Reminder to self: ML-estimated static permittivity of Sm2P6N2O21 = 7.7.
Reminder to self: ML-estimated static permittivity of RhGdBa3O6 = 19.9.
Reminder to self: ML-estimated static permittivity of SrLaBO4 = 17.6.